Surrogate-model predictions

| crystal | space group | case | functional | result |
|---|---|---|---|---|
| monoclinic HfO2 | - | interstitial Cu next to interstitial Cu | ML-estimated HSE06 | energy released by the reaction Cu_i(+1) + Cu_i(+2) → Cu_i–Cu_i(+3) -0.09 eV |
| bulk hexagonal BN | - | complex of Al replacing a B atom and a Ca atom occupying a B site | ML-estimated HSE06 | binding energy (positive if they attract) (Fermi level at the valence band's top) 0.99 eV |
| rock-salt MgO | - | sodium atom occupying a magnesium site beside cadmium substituting for magnesium | ML-predicted HSE06 | reaction energy gain for Cd_Mg(0) + Na_Mg(-1) → Cd_Mg–Na_Mg(-1) 0.01 eV |
| alpha-quartz SiO2 | - | complex of Sb replacing a Si atom and a Cu_i interstitial | ML-estimated HSE06 | fixed-charge binding energy (q = +1) 0.65 eV |
| bixbyite In2O3 | - | complex of Cd substituting for In and Ga occupying one In site at nearest-neighbour separation | ML-estimated HSE06 | association energy for Cd_In(-1) + Ga_In(0) → Cd_In–Ga_In(-1) 0.05 eV |
| wurtzite AlN | - | complex of substitutional Fe on the Al site and interstitial Na at nearest-neighbour separation | ML-HSE06 | neutral complex dissociation energy 3.23 eV |
| wurtzite GaN | - | C on N's site next to Sb on Ga's site | surrogate HSE06 | complex binding energy with E_F at mid-gap 1.55 eV |
| tungstenite (WS2) | P63/mmc | C_S-Ti_W pair | ML-estimated HSE06 | binding energy evaluated at the valence band's top 0.3 eV |